cubic B3ReO8 in #199 was studied in ML-r2SCAN, where its A_U equals 1.27.

Within ML-r2SCAN, tetragonal ZnRuTeO6 in #102 is found to have a highest longitudinal piezoelectric coefficient g of 7 mV m/N.

Within ML-r2SCAN, tetragonal ZnNiBN in #129 is found to have an absorptive part ε_2 of the interband dielectric function averaged from 800 to 2500 nm of 14.9.

tetragonal RbPO2N2H4 in #96 was studied in ML-r2SCAN, where its polaron mass for electrons equals 0.93 mₑ.

CrO2 (110) [P4_2/mnm]/Lu (0001) [P6_3/mmc] was studied in ML-r2SCAN+rVV10, where its work function of the film minus that of the substrate equals 2.46 eV.

the YF3 (010) (β-YF3 type)–AgMg (110) interface was studied in ML-r2SCAN+rVV10 (remark: this method failed a lab check), where its effective work of adhesion min(W_sep, 2γ_metal) equals 0.460 J m⁻².

W(110) on SrO-ended SrTiO3(001) (cubic perovskite structure) was studied in ML-r2SCAN+rVV10 (remark: this method failed a lab check), where its contact angle θ equals 135 degrees.

Within ML-HSE06, orthorhombic barium manganese oxide (BaMn2O4) in #57 is found to have an estimated direct band gap of 3.90 eV.

monoclinic K2C6O4Br2·2H2O in #14 was studied in ML-r2SCAN, where its non-SOC r2SCAN band gap equals 1.97 eV.

tetragonal CaCdGe2P4 in #82 (evaluated at temperature T = 300 K) was studied in ML-r2SCAN, where its median phonon group velocity (heat-carrying modes) equals 2.17 km/s.

Within ML-r2SCAN, monoclinic La4AuAsTe2 in #10 is found to have an A_U of 1.25.

Within ML-r2SCAN+rVV10, triclinic C13H13NaAs2O2S in #2 is found to have an elastic stiffness constant C66 of 5.7 GPa.

tetragonal neodymium thorium zinc germanide (Nd7ThZn14Ge12) in #107 was studied in ML-r2SCAN, where its largest principal value of ω_p equals 3.29 eV.

Within ML-r2SCAN, orthorhombic intermetallic In2Mn5Ga in #63 is found to have a VLT (10 nm film) of 25.3 %.

cubic calcium palladium fluoride (CaPdF6) in #225 was studied in ML-r2SCAN shifted to the HSE06 gap, where its refractive index at 589 nm equals 1.58.

Within ML-r2SCAN + SOC, orthorhombic strontium zinc selenide (Sr2ZnSe3) in #62 is found to have a coefficient α of the SOC-induced valence-band spin splitting of 0.0000 eV Å.

Co5GaBe in P4/mmm was studied in ML-r2SCAN, where its B equals 178 GPa.

orthorhombic CsPOS2 in #52 (evaluated at temperature T = 300 K) was studied in ML-r2SCAN, where its median phonon group velocity (heat-carrying modes) equals 1.52 km/s.

Within ML-r2SCAN+U, orthorhombic FeW3Se3F10 in #63 is found to have an elastic stiffness constant C12 of 21 GPa.

monoclinic intermetallic Zr3CrFeHg6 in #5 was studied in ML-r2SCAN, where its minimum plasma frequency equals 2.05 eV.

Within ML-r2SCAN+rVV10, tetragonal K2(N3)Br in #127 is found to have an energy offset between the first and second valence bands of 0.002 eV.

Within ML-r2SCAN, Y6Te5 in Ibam is found to have a formation energy with SOC of -1.35 eV per atom.

Within ML-r2SCAN+rVV10, orthorhombic scandium selenide (Sc3Se) in #63 is found to have a cohesive energy of 4.76 eV per atom.

Within ML-r2SCAN and HSE06, monoclinic yttrium oxyorthogermanate (Y2GeO5) in #14 is found to have a highest polar LO phonon frequency of 867 cm⁻¹.

monoclinic Y6Ru2SeS3 in #12 was studied in ML-r2SCAN+rVV10, where its minimum plasma frequency equals 1.86 eV.

Within ML-r2SCAN, orthorhombic lanthanum copper oxide (LaCuO2) in #71 (evaluated at temperature T = 300 K) is found to have a 50% quantile of the κ_L-weighted phonon frequency distribution of 44.5 cm⁻¹.

Within ML-r2SCAN, hexagonal intermetallic Sn2InBi in #194 is found to have an elastic stiffness constant C44 of 14.9 GPa.

Within ML-r2SCAN+rVV10, AgMg(110) on Ga2O3(11−20) (corundum structure) (remark: this method failed a lab check) is found to have a contact angle θ of 58 degrees.

Within ML-r2SCAN shifted to the HSE06 gap, trigonal rubidium radium iron hydride (Rb2RaFeH6) in #164 is found to have a direct optical absorption onset E_onset at 10 μm⁻¹ of 4.80 eV.

Within ML-r2SCAN+U, orthorhombic chromium zirconium oxide (CrZrO4) in #33 is found to have a spontaneous magnetization of 0.372 T.

hexagonal intermetallic MnNi4Al in #186 was studied in ML-r2SCAN, where its B equals 181 GPa.

Within ML-r2SCAN, MnIr4 in C2/m is found to have a width of the hyperbolic region of 0.000 eV.